Predictions of a model fitted to DFT for possibly hypothetical materials:

* β-In0.5Ga1.5O3–β-Al1.25In0.5Ga0.25O3 heterointerface, (001) orientation, at the in-plane lattice constant of β-Al0.75In0.25GaO3: an ML model of a dielectric-dependent hybrid + spin-orbit coupling (remark: this method failed a lab check) CBO (β-Al1.25In0.5Ga0.25O3 − β-In0.5Ga1.5O3) 0.77 eV
* SrLa2MnO6(010) (space group C2, #5), from the bulk band edges: ML-HSE06 hybrid DFT ionisation energy 5.77 eV
* Sr2Pb3O8 (space group Pm, #6): ML-r2SCAN meta-GGA formation energy per atom -1.67 eV per atom
* TlTaOF4 (space group C2, #5), at a temperature of 300 K: ML-r²SCAN+rVV10 lattice contribution to thermal conductivity in the isotopically pure limit 0.84 W/m-K
* Zr7O11N2 (space group P1, #1): ML-r2SCAN meta-GGA static ε_r 24.9
* KLuCaO3 (space group Cmcm, #63): ML-r²SCAN+U formation energy per atom -3.04 eV per atom
* RuMo2Se4 (space group P1, #1): ML-r²SCAN+rVV10 CBM effective mass 1.80 m_0
* In0.6875Al0.3125P–GaAs heterointerface, (001) orientation, at the in-plane lattice constant of GaAs0.75P0.25: ML-HSE06 + spin-orbit coupling (remark: this method failed a lab check) VBO (In0.6875Al0.3125P − GaAs) -0.55 eV